Surrogate-model predictions

ML-estimated HSE06 gives the Ti-on-Ga substitution adjacent to a single Nb atom replacing Ga in monoclinic Ga2O3 (remark: shallow levels aren't counted) a thermodynamic charge transition level (+2/+1) from the valence band of 3.09 eV. ML-predicted HSE06 gives Ga on the As sublattice and the Na-on-Ga substitution side by side in zinc-blende GaAs (F-43m) (remark: shallow levels aren't counted) a position of the 0/-1 level above the VBM of 0.48 eV. ML-HSE06 predicts that a Ni_i interstitial beside an extra, interstitial H atom in wurtzite AlN (P63mc) (remark: shallow levels aren't counted) has a transition level for +3/+2 relative to the VBM of 0.53 eV. ML-estimated HSE06 predicts that Si on Mo's site next to Zn on Mo's site in 2H-MoS2 (remark: shallow levels aren't counted) has a 0/-1 thermodynamic level (from VBM) of 0.27 eV. estimated HSE06 gives interstitial K with the H_i defect as its nearest neighbour in wurtzite BeO (remark: shallow levels aren't counted) a thermodynamic charge transition level (0/-2) from the valence band of 9.28 eV. ML-HSE06 gives a complex of an Al_C substitution and a N_C substitution in 4H-SiC (P63mc) (remark: shallow levels aren't counted) a +1/0 thermodynamic level (from VBM) of 0.95 eV. ML-estimated HSE06 gives the nearest-neighbour configuration of the V_Hf defect and an empty Hf lattice site in m-HfO2 (remark: shallow levels aren't counted) a ε(-2/-3) above the valence band maximum of 2.19 eV. ML-predicted HSE06 predicts that the first-neighbour pair formed by one Cu atom in an interstitial position and the Y_Zr substitutional defect in HfZrO4 (Pc) (an ordered alloy) (remark: shallow levels aren't counted) has a +1/0 level, VBM-referenced of 2.51 eV. ML-predicted HSE06 predicts that a Co_i interstitial beside a Si atom occupying an O site in wurtzite ZnO (remark: shallow levels aren't counted) has a (+3/+2) level measured from the valence band maximum of 0.66 eV. estimated HSE06 predicts that the Mg_C substitutional defect with an interstitial Ni atom as its nearest neighbour in C (Fd-3m) (remark: shallow levels aren't counted) has a thermodynamic +2/+1 level above the valence band of 0.18 eV. ML-HSE06 gives a complex of a Li atom occupying a Si site and S substituting for O in α-quartz SiO2 (P3221) (remark: shallow levels aren't counted) a transition level above valence band (+1/0) of 2.75 eV. surrogate HSE06 gives a single Te atom replacing O next to Ge substituting for Al in θ-Al2O3 (remark: shallow levels aren't counted) a E(+1/-1) − E_VBM of 5.03 eV. surrogate HSE06 gives a Cr_i interstitial beside Pt replacing a Ge atom in diamond-cubic Ge (Fd-3m) (remark: shallow levels aren't counted) a E(+1/0) − E_VBM of 0.13 eV. surrogate HSE06 gives Cd on the Zr site paired with Na replacing a Zr atom in monoclinic ZrO2 (P21/c) (remark: shallow levels aren't counted) a transition level above valence band (-1/-2) of 1.3 eV. surrogate HSE06 predicts that Mo on the Ga site paired with Si on the Ga site in wurtzite GaN (remark: shallow levels aren't counted) has a +1/0 charge-state transition energy above the VBM of 3.16 eV. estimated HSE06 predicts that interstitial Be next to interstitial Fe in zinc-blende SiGe (an ordered alloy) (remark: shallow levels aren't counted) has a location of ε(+1/0) above the valence band edge of 0.58 eV. ML-estimated HSE06 predicts that B on the Al sublattice adjacent to the N_As substitutional defect in zinc-blende AlAs (F-43m) (remark: shallow levels aren't counted) has a position of the 0/-2 level above the VBM of 1.86 eV. estimated HSE06 gives Mn on the Ti site paired with a F interstitial in rutile TiO2 (remark: shallow levels aren't counted) a +3/+2 charge-state transition energy above the VBM of 0.22 eV. surrogate HSE06 predicts that substitutional As on the Zn site and Sb occupying one Zn site side by side in zinc-blende ZnSe (remark: shallow levels aren't counted) has a 0/-1 thermodynamic level (from VBM) of 2.23 eV. estimated HSE06 predicts that Ge in place of one Si atom paired with a Pd_Si substitution in diamond cubic Si (remark: shallow levels aren't counted) has a transition level above valence band (0/-1) of 0.94 eV. ML-estimated HSE06 gives F substituting for Se and one N atom in an interstitial position side by side in 2H-WSe2 (remark: shallow levels aren't counted) a transition level above valence band (+1/0) of 0.33 eV. estimated HSE06 predicts that Ga on Zn's site next to Mg on Ga's site in InGaZnO4 (P2/m) (an ordered alloy) (remark: shallow levels aren't counted) has a transition level above valence band (+1/0) of 0.05 eV. estimated HSE06 predicts that a complex of Ga substituting for Si and a Zn_Si substitution in Si2N2O (Cmc21) (remark: shallow levels aren't counted) has a ε(+1/0) referenced to the valence band edge of 0.16 eV.